# Properties predicted by machine learning for possibly hypothetical materials

[ML-r²SCAN] BaHgBi in P3m1: density = 8.40 g/cm³
[ML-r²SCAN] CuRhF6 in R-3: widest phonon gap = 45 cm-1
[ML-r²SCAN] Nb15Ti16Rh in F-43m: density = 6.79 g/cm³
[ML-r²SCAN] Zn5In5Co6 in P6/mmm: log moment slope with log volume = 1.19
[ML-r2SCAN with HSE06 band edges] La3YO6 in R-3, N_O, growth conditions most conducive to defect formation (remark: further charges may be stable): formation energy with Fermi level at valence band top (charge -1) = 4.24 eV
[ML-r²SCAN] CuRuF6 in P2_1/c: gap slope with pressure = -7 meV/GPa
[ML-r²SCAN] Sc3Mg7Ba in R-3m: vibrational free energy (50 K) = 30.2 meV/atom
[ML-r²SCAN] PtRh2Ni6 in Immm: resistivity times mean free path along worst axis = 9.1 ×10⁻¹⁶ Ω m²
[ML-r2SCAN+rVV10] Cu (001) on fluorite-structured BaF2 (110) (remark: this method failed a lab check): contact angle = 142 degrees
[ML-r2SCAN+rVV10] Na3Ca3Mn2GeH2Cl13 in P-1: magnetisation = 0.004 T
[ML-r²SCAN] Sm3Ni11B4 in Fm-3m: hydrostatic bulk modulus = 175 GPa
[ML-r²SCAN] Ca3Zn6Sn5 in Pmmn: cohesive energy = 2.60 eV/atom